Surrogate-model predictions

| crystal | theory | remark | separation work [J m-2] |
|---|---|---|---|
| orthorhombic Pd₇Se₄(010)/orthorhombic NiSi(001) | ML-predicted r2SCAN+rVV10 | - | 2.81 |
| cubic Cu(111)/cubic Nb₃Pt(111) | ML-predicted r2SCAN+rVV10 | - | 3.64 |
| cubic V₃Si(110)/hexagonal NbB₂(10-11) | ML-predicted r2SCAN+rVV10 | - | 4.3 |
| tetragonal Ni₃P(110)/hexagonal HfB₂(10-11) | ML-predicted r2SCAN+rVV10 | - | 3.18 |
| hexagonal V₂AlC(0001)/cubic LiAlSi(100) | ML-predicted r2SCAN+rVV10 | this method failed a lab check: work of separation | 3.66 |
| cubic CoGa(110)/monoclinic Ti₈Se₃(20-1) | ML-predicted r2SCAN+rVV10 | - | 3.75 |
| orthorhombic Cu₃Ge(001)/monoclinic Ba₃P₁₄(010) | ML-predicted r2SCAN+rVV10 | this method failed a lab check: work of separation | 0.86 |
| hexagonal SrAg₅(10-10)/trigonal Ti₂O(01-11) | ML-predicted r2SCAN+rVV10 | - | 2.15 |